Machine-learning estimates (not first-principles results):

Compound & Space group & Functional & Electron effective mass [m₀] \\
\hline
NaUBrCl$_{3}$ & No. 4 & ML-r²SCAN+rVV10 & 3.2 \\
Rb$_{2}$Ag$_{3}$Hg$_{3}$SI$_{9}$ & No. 69 & ML-r²SCAN+rVV10 & 0.33 \\
CsRb$_{2}$NpO$_{5}$ & No. 71 & ML-r²SCAN & 23.8 \\
C$_{14}$H$_{14}$RuN$_{8}$S$_{2}$ & No. 14 & ML-r²SCAN+rVV10 & 6.8 \\
C$_{30}$H$_{41}$RbO$_{6}$V & No. 160 & ML-r²SCAN+rVV10 & 21.5 \\
rosiaite-type CoGeTeO$_{6}$ & - & ML-r²SCAN & 0.37 \\
Rb$_{2}$UO$_{2}$S$_{2}$ & No. 12 & ML-r²SCAN+rVV10 & 10.7 \\
Ac$_{2}$HfO$_{5}$ & No. 15 & ML-r²SCAN & 0.57 \\
GaAsO$_{3}$ & No. 54 & ML-r²SCAN & 0.42 \\
Ca$_{10}$ZrVP$_{8}$ & No. 70 & ML-r²SCAN & 1.19 \\
C$_{6}$H$_{10}$CuAl$_{8}$O$_{6}$ & No. 2 & ML-r²SCAN+rVV10 & 6.8 \\
SrIn2S4 & C2/c & ML-r²SCAN & 0.29 \\